orthorhombic PbSTe in Cmcm, No. 63 was studied in ML-r2SCAN+rVV10, where its volume-specific absorption cross-section σ_abs/V of a small sphere in H₂O (400–700 nm) equals 10.9 μm²/μm³.
Within ML-DFT-r2SCAN, Sc2MnFeSn in P-1 is found to have a volume-specific absorption cross-section σ_abs/V of a small sphere in H₂O (400–700 nm) of 16.1 μm²/μm³.
Within ML-DFT-r2SCAN, tetragonal HfNb2Zn4 in I4/mmm, No. 139 is found to have a volume-specific absorption cross-section σ_abs/V of a small sphere in H₂O (400–700 nm) of 13.6 μm²/μm³.
Within ML-DFT-r2SCAN, rhombohedral Cu3IrZr4 in R-3m, No. 166 is found to have a volume-specific absorption cross-section σ_abs/V of a small sphere in H₂O (400–700 nm) of 20.5 μm²/μm³.
cubic Cr3Nb9Ta11W7 in F-43m, No. 216 was studied in ML-DFT-r2SCAN, where its volume-specific absorption cross-section σ_abs/V of a small sphere in H₂O (400–700 nm) equals 11.3 μm²/μm³.
orthorhombic IrMgO4 in Cmmm, No. 65 was studied in ML-r2SCAN+U, where its volume-specific absorption cross-section σ_abs/V of a small sphere in H₂O (400–700 nm) equals 22.9 μm²/μm³.
Zn12InNi2Pd15 in P4/mmm was studied in ML-DFT-r2SCAN, where its volume-specific absorption cross-section σ_abs/V of a small sphere in H₂O (400–700 nm) equals 22.6 μm²/μm³.
Within ML-DFT-r2SCAN, Zr3O2Ag in P4/mmm is found to have a volume-specific absorption cross-section σ_abs/V of a small sphere in H₂O (400–700 nm) of 22.1 μm²/μm³.